Output of a DFT surrogate (not simulated directly)

Formula; Space group; System; Functional; Remark; Result
melt-quenched amorphous Te₀.₄₅As₀.₃₁Se₀.₂₄; -; -; ML-r²SCAN; a learned potential made the glass; dielectric constant κ (static) 21
Immm V3B4(001) on R-3m RbDyS2(0001); -; -; ML-r2SCAN+rVV10 with HSE06 band edges; "this method failed a lab check; 4f levels left out"; Schottky barrier height for electrons 2.9 eV
Te₈Y; R-3; (2-1-13) slab; ML-r²SCAN; -; surface energy 0.1 J/m^2
R3m InGaZnO4(11-20) on P21/c ZnAs2(100); -; -; ML-r2SCAN+rVV10 with HSE06 band edges; -; Ev(InGaZnO₄) - Ev(ZnAs₂) -2.6 eV
Au₈WTcSb₆F₄₈; P-1; -; ML-HSE06; -; predicted energy band gap 1.8 eV
monoclinic Cu6Zn3Sn3Se4S8; Cm, #8; erbium-for-copper substitution, at the allowed chemical potentials that minimize its formation energy; ML-r2SCAN with HSE06 band edges; further charges may be stable; ΔHf (EF = E_VBM + Eg/2) 2.2 eV
ZrC(100)/CaBr₂(100) junction; -; -; ML-r2SCAN+rVV10; this method failed a lab check; separation work 0.2 J/m^2
Ga₅N; P2₁; (10-1) slab; ML-r²SCAN; -; work function φ 4.3 eV